Note: every value here is a machine-learned estimate of the named method's result; none was calculated or measured. Some random noise has been added.

System: one Ag atom in an interstitial position held at the vacancy-centred Mg3V cluster in silicon; functional: ML-HSE06; attachment energy (one extra neutral interstitial joining a neutral cluster, positive if bound): about 2.85 eV.
Using ML-HSE06, we find that the binding energy for the 1NN complex of substitutional Zr on the Ce site with Cl on the O sublattice in fluorite CeO2 (remark: all defects neutral) is 1.5 eV.
ML-HSE06 | the first-neighbour pair formed by a single Ag interstitial and one Ga atom in place of a host Ce atom in CeO2 (Fm-3m) | neutral complex binding energy | 1.71 eV
What does ML-HSE06 give for the neutral binding energy (referenced to the two isolated neutral defects, positive if pairing is favoured) of SiGe in which a vacancy left by a missing Ge atom has captured the Cu_i defect? 2.8 eV.
In the case of Cd(0001) on baddeleyite-type ZrO2(111) with 1.1e15 Cl atoms per square centimetre trapped beneath the film (remark: not checked against measurements), the relaxed separation work from ML-r2SCAN is 0.6 J/m².
For an interstitial Sc atom at the amorphous Al0.6Nd0.4O1.5/Si(001) interface (remark: an idealized interface; a learned potential made the glass), ML-r2SCAN gives the interfacial dopant segregation energy as -2.2 eV.
For RuAl(110) in contact with ζ-Fe2N-type W2C(101) across an interface containing 5.9 atoms/nm² of O (remark: this method has passed no lab check, and failed one on pairs that react), we find the ML-r2SCAN+rVV10 work of separation after relaxation to be 2.02 J/m².
For interstitial H placed at the WGe2-on-Si(001) interface (remark: an idealized interface), ML-r2SCAN gives the segregation energy (final minus initial energy as the dopant leaves the semiconductor interior for the best interface site) as about -0.9 eV.
For the pairing energy (isolated neutral defects minus neutral pair, positive if bound) of the P-on-O substitution and one Te atom in place of a host O atom in adjacent positions in the rutile TiO2 lattice, ML-HSE06 yields about 0.1 eV.
Using ML-HSE06, we find that the pair stabilization energy (energy saved by combining two neutral defects into a neutral complex) for SiGe with the Y_Ge substitutional defect sitting right next to one vanadium atom in an interstitial position is about 2.0 eV.
